# Machine-learning estimates

According to ML-r2SCAN+rVV10, hexagonal BaNiO3 (10-10) on a tetragonal CoSn2 (101) substrate (remark: this method failed a lab check) has a work of separation of 0.76 J/m². According to ML-r2SCAN+rVV10, cubic ZrB12 (110) on a cubic SrCl2 (110) substrate (remark: this method failed a lab check) has a work of separation of 0.78 J/m². At the ML-r2SCAN meta-GGA level, RbErBeF6 (P21/m) shows a mean electron mass of 0.58 m_e. According to ML-r2SCAN meta-GGA, Na3TlAg3Sb3S8 (P21/c) has a bulk modulus of 26.1 GPa.